# Values estimated by a neural network for possibly hypothetical materials

With ML-r²SCAN, we obtain for YC₂/InAlAs₂(001) a specific interfacial energy of -0.2 J m-2.

With ML-r²SCAN, we obtain for VP₄/InGaP₂(110) a specific interfacial energy of 1.1 J m-2.

Calculations on ErBi on CdTe(110) with ML-r²SCAN yield a specific interfacial energy of -0.4 J m-2.

Calculations on BeCu on CdS(000-1) with ML-r²SCAN yield a specific interfacial energy of 0.5 J m-2.